Estimates for ideal, clean interfaces

Q: What does ML-estimated r2SCAN+rVV10 give for cubic CsF(100) on tetragonal BaO<sub>2</sub>(110)?
A: The work of separation W<sub>sep</sub> is 0.59 J/m².